These calculated values have been blurred a little, so none is exact

At the approximate HSE06 level, the Sn_Si-V_Si complex in diamond cubic Si (Fd-3m) shows an energy of the 0/-1 transition above the valence band top of 0.55 eV. According to approximate HSE06, one Al atom in place of a host Hf atom adjacent to F at a site normally held by O in monoclinic HfO2 (P21/c) has a +1/0 thermodynamic level (from VBM) of 0.6 eV. At the approximate HSE06 level, H at an interstitial site directly beside N substituting for P in zinc-blende GaP shows an energy of the +1/0 transition above the valence band top of 1.1 eV. According to approximate HSE06, Ga on Si's site next to S on O's site in α-quartz SiO2 (P3221) has a +1/0 level, VBM-referenced of 2.14 eV. According to approximate HSE06, N occupying one O site and the Y-on-Zr substitution side by side in monoclinic ZrO2 has a +3/+1 ionization level above the VBM of 1.55 eV. At the approximate HSE06 level, substitutional Ga on the Hf site next to substitutional Sc on the Hf site in HfZrO4 (Pc) (an ordered alloy) (remark: the host may rearrange around Ga_Hf–Sc_Hf(0)) shows an energy of the 0/-2 transition above the valence band top of 1.7 eV. According to approximate HSE06, B on Si's site next to a vacancy of Si in 4H-SiC (P63mc) (remark: B_Si–v_Si(+1) can rearrange into a lower defect; B_Si–v_Si(0) can rearrange into a lower defect; B_Si–v_Si can rearrange into a lower defect; at or just beyond a band edge in HSE06) has a location of ε(+1/0) above the valence band edge of 0.28 eV. According to approximate HSE06, substitutional N on the O site with N on the O sublattice as its nearest neighbour in cuprite Cu2O has a transition level above valence band (-1/-2) of 0.74 eV. At the approximate HSE06 level, B at an Al site next to Mg on the Al site in wurtzite AlN shows a E(+1/0) − E_VBM of 0.29 eV. According to approximate HSE06, N in place of one Se atom next to a V_Se vacancy in zinc-blende ZnSe has a ε(+1/-1) above the valence band maximum of 1.8 eV. At the approximate HSE06 level, N occupying one O site immediately neighbouring a single Hf atom replacing Y in bixbyite Y2O3 shows a E(0/-1) − E_VBM of 5.92 eV. At the approximate HSE06 level, a missing Ga atom in β-Ga2O3 (remark: v_Ga(+2) can rearrange into a lower defect; the host may rearrange around v_Ga(+2); v_Ga(+1) can rearrange into a lower defect; the host may rearrange around v_Ga(+1); v_Ga can rearrange into a lower defect) shows a thermodynamic charge transition level (+2/+1) from the valence band of 0.26 eV. At the approximate HSE06 level, a magnesium atom occupying a carbon site paired with substitutional sulfur on the carbon sublattice in cubic diamond (C) shows a position of the 0/-2 level above the VBM of 5.3 eV. At the approximate HSE06 level, the first-neighbour pair formed by the Sr monovacancy and a single H interstitial in tetragonal SrTiO3 (remark: sensitive to the host's soft mode; the perfect host can distort, which the reference lacks; the host may rearrange around v_Sr–H_i(+1)) shows a +1/-1 charge-state transition energy above the VBM of 0.27 eV. At the approximate HSE06 level, the Mg_B substitutional defect directly beside Si on the B sublattice in h-BN (P63/mmc) shows a ε(+2/+1) referenced to the valence band edge of 0.16 eV. At the approximate HSE06 level, the B_Be-H_i pair in wurtzite BeO shows a +2/0 thermodynamic level (from VBM) of 3.74 eV.